# Neural-network predictions for real and hypothetical materials (not first-principles results)

Compound, Space group, Method, Result
tetragonal LaSc2N3 (101) surface, "I4/mmm, No. 139", ML-RPBE, adsorption energy of HCOO by RPBE -1.9 eV
monoclinic PtSO4, "C2/c, No. 15", ML-r2SCANh, electronic permittivity 3.3